Estimated by a model fitted to DFT

We ran estimated r²SCAN+rVV10 on CuAu(101) deposited on MgWO4(010) (wolframite structure) (remark: this method failed a lab check: a work of adhesion's change between two substrates) and found that its work of separation is 0.64 J m⁻².
When P63/mcm Zr5Ge3(10-10) on P63/mmc La(0001) is calculated with estimated r²SCAN+rVV10, the work of separation is 2.53 J m⁻².
We ran estimated r²SCAN+rVV10 on Be(0001) deposited on B-terminated MoB2(0001) (rhombohedral MoB2 structure) (remark: this method has passed no lab check, and failed one on pairs that react) and found that its work of separation is 2.92 J m⁻².
We ran estimated r²SCAN+rVV10 on Pn-3m Cu2O(110) on R-3m CdCN2(01-12) and found that its work of separation is 1.03 J m⁻².
When the orthorhombic PdSe2(001)/cubic AlAs(100) interface is calculated with estimated r²SCAN+rVV10, the work of separation is 0.63 J m⁻².
We ran estimated r²SCAN+rVV10 on Zn(0001) deposited on Ti-terminated Ti5Si3(0001) (Mn5Si3 structure) (remark: this method has passed no lab check, and failed one on pairs that react) and found that its work of separation is 3.01 J m⁻².
When the tetragonal MnO2(100)/cubic CsH(100) interface is calculated with estimated r²SCAN+rVV10, the work of separation is 0.94 J m⁻².
We ran estimated r²SCAN+rVV10 on the hexagonal MgB2(10-11)/tetragonal GeO2(101) interface (remark: this method failed a lab check: work of separation) and found that its work of separation is 2.76 J m⁻².
When the TiSi2(001) (Cmcm)/cubic NiAl(110) interface is calculated with estimated r²SCAN+rVV10, the work of separation is 2.69 J m⁻².
When the tetragonal Nb3B2(100)/orthorhombic Cu2CdGeS4(110) interface is calculated with estimated r²SCAN+rVV10 (remark: this method failed a lab check: work of separation), the work of separation is 2.68 J m⁻².
We ran estimated r²SCAN+rVV10 on Ta(110) deposited on V-terminated V3Si(001) (A15 structure) (remark: this method has passed no lab check, and failed one on pairs that react) and found that its work of separation is 4.47 J m⁻².
We ran estimated r²SCAN+rVV10 on the cubic TiRu(110)/rhombohedral RbLaO2(10-14) interface (remark: this method failed a lab check: work of separation) and found that its work of separation is 1.06 J m⁻².
When the cubic InP(111)B/cubic GaSb(111)B interface is calculated with estimated r²SCAN+rVV10, the work of separation is 1.52 J m⁻².
We ran estimated r²SCAN+rVV10 on the tetragonal PtS(110)/cubic KMnF3(111) interface and found that its work of separation is 0.9 J m⁻².
We ran estimated r²SCAN+rVV10 on Al3Sc(111) deposited on KMgF3(110) (cubic perovskite structure) (remark: this method failed a lab check: a work of adhesion's change between two substrates) and found that its work of separation is 0.54 J m⁻².
We ran estimated r²SCAN+rVV10 on I4/mmm In(110) on Fm-3m Pt(100) and found that its work of separation is 3.85 J m⁻².